Values estimated by a neural network for materials that may not exist:

orthorhombic SnO2 (tin dioxide) in #62, (210) slab / ML-r2SCAN+rVV10 / surface energy per unit area: 1.26 J/m^2
trigonal K10PSi6 in #162 / ML-r2SCAN / plasma frequency ω_p: 1.14 eV
Ca2SeS in P4/nmm, (001) surface / ML-RPBE / RPBE adsorption energy of S: 0.77 eV
Si28Te72 glass / ML-HSE06 (remark: a learned potential made the glass) / predicted gap without tail states: 1.74 eV
cubic V3Sn(100) contact to tetragonal FeF2(110), fit 3 / ML-r2SCAN+rVV10 with HSE06 band edges (remark: this method failed a lab check) / n-SBH: 2.00 eV
NaTaO3(001) (orthorhombic perovskite structure) covered by Ni(111) / ML-r2SCAN+rVV10 (remark: this method failed a lab check) / ideal work of separation (W_sep): 1.18 J/m^2
cubic Eu2H6Os(221) in #225, from the bulk band edges / ML-HSE06 / E_vac − E_VBM: 3.66 eV
CoAl(110) on MgTiO3(10−14) (ilmenite structure) / ML-r2SCAN+rVV10 (remark: this method failed a lab check) / ideal work of separation (W_sep): 1.16 J/m^2
tetragonal CoGa2RuY in #119 / ML-r2SCAN / predicted band-gap energy: 0.00 eV
Ba4BiSbTe in I212121 / ML-r2SCANh / ε(0): 17.0
trigonal MgBr2(0001)/hexagonal GaN(11-20) heterostructure / ML-r2SCAN+rVV10 with HSE06 band edges / valence band lineup (MgBr2 measured from GaN): -1.64 eV
orthorhombic Hf2MnMoN2 in #51, manganese vacancy diffusion, path: the easiest / ML-r2SCAN on a learned potential's paths / migration energy ΔE_m: 1.91 eV
RbLi15AgSb3O16 in Pmma, (010) surface / ML-r2SCAN / surface energy per unit area: 0.73 J/m^2
trigonal Ag2Al7FeTi2W(11-20) in #156 / ML-r2SCAN / work function: 4.49 eV
SiGe3–a-Pr2Si2O7 interface / ML-r2SCAN with hybrid band edges (remark: a learned potential made the glass; this method failed a lab check; 4f levels left out) / conduction band lineup (Pr2Si2O7 measured from SiGe3): 3.07 eV
orthorhombic Ca3O3Pt2(170) in #63 / ML-r2SCAN / surface energy per unit area: 0.87 J/m^2
TaRu3Ga2 in P4/mmm / ML-r2SCAN, from the Fermi surface / average plasma frequency ω_p: 4.66 eV
CaMg2 on CdTe(001) / ML-r2SCAN / interface energy E_int: -1.45 J/m^2
tetragonal SrHfO3 (strontium hafnate) in #140, neutral oxygen-site vacancy (V_O), O-rich regime / ML-r2SCAN / energy of formation: 7.15 eV
Ag2MgTiS4 in I-4, Ti on Ag's site / ML-r2SCAN with HSE06 band edges (remark: further charges may be stable) / (0/+) donor level above the valence band: 1.82 eV
PuSBr in Pmmn, (001) surface / ML-r2SCAN+D4 / E_vac − E_VBM: 5.57 eV
orthorhombic AgGa3Sc2 in #25 / ML-r2SCAN / heat of formation: -0.55 eV per atom
monoclinic O5SrTe2 in #14 / ML-r2SCAN / hole mass: 5.5 mₑ
tetragonal AuLaP2Pd in #129 / ML-r2SCAN / bulk modulus B: 120 GPa